Within ML-r2SCAN+rVV10 with HSE06 band edges, Co(0001) on scheelite-type CaMoO<sub>4</sub>(112) is found to have an n-SBH of 0.75 eV. Ti(0001) on fluorite-type SrF<sub>2</sub>(110) was studied in ML-r2SCAN+rVV10 with HSE06 band edges, where its n-SBH equals 2.12 eV. Within ML-r2SCAN+rVV10 with HSE06 band edges, Rh(001) on MgSiN2(100) (β-NaFeO2 structure) is found to have an n-SBH of 3.45 eV. Within ML-r2SCAN+rVV10 with HSE06 band edges, Pt(001) on cuprite-type Cu<sub>2</sub>O(111) is found to have an n-SBH of 1.20 eV.